Crystal & Symmetry & Case & Method & Remark & Result \\
\hline
Rb2SrF4 & I4/mmm & - & ML-DFT-r2SCAN & - & energy separation ΔE to the next valence band 0.002 eV \\
ZnS/Zn0.0625Mg0.9375S interface (substrate: GaAs(110)) & - & - & ML-HSE06 + SOC & - & predicted band gap Eg of ZnS 2.55 eV \\
indium fluoride & Fm-3m & - & ML-DFT-HSE06 & - & birefringence Δn 0.000 \\
HfSn2 & R-3m & - & ML-DFT-r2SCAN & - & product of resistivity and electron mean free path along the most favourable axis 14.2 ×10⁻¹⁶ Ω m² \\
Sr5In2As & I4/mcm & - & ML-DFT-r2SCAN & probably metallic, and in good metals electrons carry most of the heat & κ_min 0.361 W/(m K) \\
Hf4Ag2In5 & P2/m & - & ML-DFT-r2SCAN & - & largest intraband plasma frequency 3.76 eV \\
Cs2HgInBi2 & Ibam & - & ML-r2SCAN+rVV10 & - & fraction of daylight transmitted by a 10-nm-thick film 31.0 % \\
K3Sb3O6(BO3)2 & P-62m & at 300 kelvin & ML-DFT-r2SCAN & - & phonon thermal conductivity (κph) 1.86 W/(m K) \\
Y2SeSF2 & P-1 & - & ML-r2SCAN+rVV10 & - & AU 0.45 \\
Cs2Ni2Ag4Pb5 & I4/mmm & - & ML-DFT-PBEsol & - & net magnetization 0.000 μ_B/atom \\
Zn4In2NiPd5 & C2 & - & ML-DFT-r2SCAN & probably metallic, and in good metals electrons carry most of the heat & κ_min 0.763 W/(m K) \\
BaSiS2 & P2_1/c & - & ML-r2SCAN+rVV10 shifted to the HSE06 gap & - & refractive index extrapolated to infinite wavelength 2.37 \\